Estimated by a model fitted to DFT

According to estimated r²SCAN+rVV10, ScSb(100) (Fm3̄m) on top of ErSb(100) (Fm3̄m) has an ideal work of separation (W_sep) of 1.53 J m-2.
At the estimated r²SCAN+rVV10 level, P21/m Bi2In4S9(100) on R-3m NaTmS2(10-14) shows an ideal work of separation (W_sep) of 0.49 J m-2.
According to estimated r²SCAN+rVV10, P21/m V2O5(001) on P63/mmc WSe2(0001) has an ideal work of separation (W_sep) of 0.23 J m-2.
According to estimated r²SCAN+rVV10, WC(101̄0) (P6̄m2) on top of BiTi₈O₇(010) (Cmmm) has an ideal work of separation (W_sep) of 2.82 J m-2.
According to estimated r²SCAN+rVV10, WP₂(021) (Cmc2₁) on top of TbHg(100) (Pm3̄m) has an ideal work of separation (W_sep) of 3.46 J m-2.
At the estimated r²SCAN+rVV10 level, V(100) (Im3̄m) on top of MgCl₂(0001) (P3̄m1) (remark: this method failed a lab check: work of separation) shows an ideal work of separation (W_sep) of 0.33 J m-2.
At the estimated r²SCAN+rVV10 level, CdP₂(100) (Pna2₁) on top of Sr₂Si(001) (Pnma) shows an ideal work of separation (W_sep) of 1.14 J m-2.
At the estimated r²SCAN+rVV10 level, ThN(100) (Fm3̄m) on top of TlBr(110) (Pm3̄m) (remark: this method failed a lab check: work of separation) shows an ideal work of separation (W_sep) of 0.98 J m-2.
According to estimated r²SCAN+rVV10, Ni₃Si(100) (Pm3̄m) on top of MgF₂(100) (P4₂/mnm) (remark: this method failed a lab check: work of separation) has an ideal work of separation (W_sep) of 0.57 J m-2.
According to estimated r²SCAN+rVV10, P63/mmc Hf(0001) on F-43m ZrCoBi(110) (remark: this method failed a lab check: work of separation) has an ideal work of separation (W_sep) of 3.26 J m-2.
According to estimated r²SCAN+rVV10, HfS₂(0001) (P3̄m1) on top of GaN(0001)A (P6₃mc) has an ideal work of separation (W_sep) of 1.34 J m-2.
At the estimated r²SCAN+rVV10 level, ThN(100) (Fm3̄m) on top of Y₃TaO₇(010) (C222₁) (remark: this method failed a lab check: work of separation) shows an ideal work of separation (W_sep) of 1.36 J m-2.
According to estimated r²SCAN+rVV10, Ag(100) (Fm3̄m) on top of Mn₃Ga(001) (I4/mmm) has an ideal work of separation (W_sep) of 2.59 J m-2.
At the estimated r²SCAN+rVV10 level, CuAl₂(101) (I4/mcm) on top of RuGa₂(111) (Fddd) (remark: this method failed a lab check: work of separation) shows an ideal work of separation (W_sep) of 2.98 J m-2.
At the estimated r²SCAN+rVV10 level, MnAs(101̄0) (P6₃/mmc) on top of TiAl(101) (P4/mmm) shows an ideal work of separation (W_sep) of 2.29 J m-2.
According to estimated r²SCAN+rVV10, Cr₂O₃(0001) (R3̄c) on top of C(100) (Fd3̄m) has an ideal work of separation (W_sep) of 3.43 J m-2.
According to estimated r²SCAN+rVV10, Ru(0001) (P6₃/mmc) on top of NiB(111) (Cmcm) has an ideal work of separation (W_sep) of 4.51 J m-2.
According to estimated r²SCAN+rVV10, ScGe₂(010) (Cmcm) on top of PdS₂(001) (Pbca) (remark: this method failed a lab check: work of separation) has an ideal work of separation (W_sep) of 1.42 J m-2.
At the estimated r²SCAN+rVV10 level, Na₂O(110) with a Ca(001) overlayer (remark: this method failed a lab check: a work of adhesion's change between two substrates) shows a separation work of 1.01 J m-2.
At the estimated r²SCAN+rVV10 level, Pm-3n Nb3Pt(110) on P43212 ZnP2(001) (remark: this method failed a lab check: work of separation) shows an ideal work of separation (W_sep) of 2.36 J m-2.
At the estimated r²SCAN+rVV10 level, P63/mmc Mg(10-11) on P63/mmc Zr(10-11) shows an ideal work of separation (W_sep) of 2.45 J m-2.
According to estimated r²SCAN+rVV10, FePt(100) (P4/mmm) on top of B₆O(101̄1) (R3̄m) (remark: this method failed a lab check: work of separation) has an ideal work of separation (W_sep) of 2.86 J m-2.
At the estimated r²SCAN+rVV10 level, N-terminated ε-TaN-type TaN(112̄1) with an Ir(001) overlayer (remark: this method has passed no lab check, and failed one on pairs that react) shows a separation work of 4.13 J m-2.
At the estimated r²SCAN+rVV10 level, FeNi₃(111) (Pm3̄m) on top of NaHF₂(011̄2) (R3̄m) (remark: this method failed a lab check: work of separation) shows an ideal work of separation (W_sep) of 0.41 J m-2.